At the ML-r2SCAN meta-GGA level, orthorhombic BaPdCr2Ga [Imm2] shows a ρλ product along the best axis of 19 ×10⁻¹⁶ Ω m².

At the ML-r2SCAN meta-GGA level, triclinic Ni5Hf2Nb2 [P-1] shows a maximum local spin magnetic moment μ_spin within a sphere of 0.3 μ_B.

At the ML-r2SCAN, of the electrons alone, at long wavelengths level, rhombohedral ZnSn(BO3)2 [R-3] shows an optical index n of 1.9.

According to ML-r2SCAN+SOC, BaSrZnP2 [Cmc21] has an Eg (r2SCAN+SOC) of 0.8 eV.